Machine-learning estimates, not calculations

Migration of the Mg interstitial in diamond-cubic germanium (neutral charge state) was studied in ML-estimated HSE06, where its migration barrier equals 1.05 eV.
C replacing Se neighboring Fe replacing W in 2H-tungsten(IV) selenide was studied in ML-HSE06 (remark: shallow levels aren't counted), where its trap depth Ec − Et (1−/2−) equals 0.05 eV.
Within ML-estimated r²SCAN, migration of the Re interstitial in α-quartz silicon dioxide (1+ charge state) is found to have a migration barrier of 1.43 eV.
Cd replacing Zn neighboring N replacing O in zincite (zinc(II) oxide) was studied in surrogate HSE06 (remark: shallow levels aren't counted), where its trap level Et − Ev (3+/0) equals 0.54 eV.